Estimated by a model fitted to DFT

ML-r2SCAN+rVV10 run on P63/mmc PtSn(10-11) on I4/m Ti4O5(101) finished: W_sep = 3.35 J/m2
ML-r2SCAN+rVV10 run on AlB₂(0001) (P6/mmm) on a Hf₂S(0001) (P6₃/mmc) substrate finished: W_sep = 5.08 J/m2
ML-r2SCAN+rVV10 run on WN(10-12) (P-6m2) on an Ag(110) (Fm-3m) substrate finished: W_sep = 2.72 J/m2
ML-r2SCAN+rVV10 run on TaGe₂(0001) (P6₂22) on a CeO₂(111) (Fm-3m) substrate (remark: this method failed a lab check: work of separation) finished: W_sep = 1.86 J/m2
ML-r2SCAN+rVV10 run on P63/mmc VP(10-10) on F-43m YNiSb(100) (remark: this method failed a lab check: work of separation) finished: W_sep = 2.37 J/m2
ML-r2SCAN+rVV10 run on ScTe(10-10) (P6₃/mmc) on a Ge₂As₂Te₅(0001) (P-3m1) substrate (remark: this method failed a lab check: work of separation) finished: W_sep = 0.36 J/m2
ML-r2SCAN+rVV10 run on La(111) coating on NbC(110) (remark: this method has passed no lab check, and failed one on pairs that react) finished: W_sep = 3.84 J/m2
ML-r2SCAN+rVV10 run on GaAs(100) (F-43m) on a BaTe(100) (Fm-3m) substrate finished: W_sep = 0.54 J/m2
ML-r2SCAN+rVV10 run on P42/n Zr3Ge(100) on P4mm BaTiO3(100) (remark: this method failed a lab check: work of separation) finished: W_sep = 2.98 J/m2
ML-r2SCAN+rVV10 run on PbBr₂(100) (Pnma) on a Rb₂PtCl₆(100) (Fm-3m) substrate finished: W_sep = 0.19 J/m2
ML-r2SCAN+rVV10 run on Cu₃Au(111) (Pm-3m) on a TiGe₂(010) (Fddd) substrate finished: W_sep = 2.33 J/m2
ML-r2SCAN+rVV10 run on TaB₂(10-11) (P6/mmm) on an YCrO₃(100) (Pnma) substrate (remark: this method failed a lab check: work of separation) finished: W_sep = 1.74 J/m2
ML-r2SCAN+rVV10 run on I4/mcm W5Si3(110) on P63/mmc Pr(0001) finished: W_sep = 3.09 J/m2
ML-r2SCAN+rVV10 run on Pm-3m LaSn3(110) on P63/mmc Mg(0001) finished: W_sep = 1.15 J/m2
ML-r2SCAN+rVV10 run on Fd-3m MgCu2(110) on Fm-3m Rb2SnCl6(110) (remark: this method failed a lab check: work of separation) finished: W_sep = 1.12 J/m2
ML-r2SCAN+rVV10 run on Ta₂N(0001) (P-31m) on a Hf₂S(0001) (P6₃/mmc) substrate finished: W_sep = 4.98 J/m2
ML-r2SCAN+rVV10 run on Ni₃Si(111) (Pm-3m) on a TiS₃(001) (P2₁/m) substrate (remark: this method failed a lab check: work of separation) finished: W_sep = 1.21 J/m2
ML-r2SCAN+rVV10 run on Ag(110) (Fm-3m) on a ZnCl₂(010) (Pna2₁) substrate (remark: this method failed a lab check: work of separation) finished: W_sep = 0.68 J/m2
ML-r2SCAN+rVV10 run on I-42m V3S(101) on Pnma Nb2C(100) finished: W_sep = 4.27 J/m2
ML-r2SCAN+rVV10 run on NbRu(101) (P4/mmm) on a Si(110) (Fd-3m) substrate (remark: this method failed a lab check: work of separation) finished: W_sep = 4.06 J/m2
ML-r2SCAN+rVV10 run on LaYO₃(110) (Pnma) on an InP(110) (F-43m) substrate finished: W_sep = 0.9 J/m2
ML-r2SCAN+rVV10 run on I4/mmm In(110) on Fm-3m LaSe(100) finished: W_sep = 1.16 J/m2
ML-r2SCAN+rVV10 run on R-3m Y2C(0001) on Pm-3m Sc3InN(110) finished: W_sep = 1.47 J/m2
ML-r2SCAN+rVV10 run on TaN(11-20) (P-62m) on a CuAu(110) (P4/mmm) substrate finished: W_sep = 1.62 J/m2
ML-r2SCAN+rVV10 run on AgAuF₄(100) (I4/mcm) on a ZnGeN₂(010) (Pna2₁) substrate finished: W_sep = 1.31 J/m2
ML-r2SCAN+rVV10 run on LiH(100) (Fm-3m) on a BaZnOS(010) (Cmcm) substrate finished: W_sep = 0.29 J/m2
ML-r2SCAN+rVV10 run on Nb₃Sn(100) (Pm-3n) on a NaH(100) (Fm-3m) substrate (remark: this method failed a lab check: work of separation) finished: W_sep = 1.12 J/m2
ML-r2SCAN+rVV10 run on YH₂(110) (Fm-3m) on a Bi₃Se₄(0001) (R-3m) substrate finished: W_sep = 1.87 J/m2
ML-r2SCAN+rVV10 run on Pm-3m BaNbO3(100) on Fd-3m LaNi2(100) finished: W_sep = 2.01 J/m2
ML-r2SCAN+rVV10 run on CoAl(110) (Pm-3m) on a Pd₁₆S₇(110) (I-43m) substrate finished: W_sep = 3 J/m2
ML-r2SCAN+rVV10 run on YSi(111) (Cmcm) on a CaS(100) (Fm-3m) substrate (remark: this method failed a lab check: work of separation) finished: W_sep = 0.61 J/m2
ML-r2SCAN+rVV10 run on TmAu(100) (Pm-3m) on a TbMg(100) (Pm-3m) substrate finished: W_sep = 2.83 J/m2